Estimated by a model fitted to DFT

Crystal  Functional  Remark  Separation work [J/m2]
fcc Co(110)/rhombohedral RbNdSe<sub>2</sub>(10-11)  ML-predicted r2SCAN+rVV10  this method failed a lab check: work of separation  1.1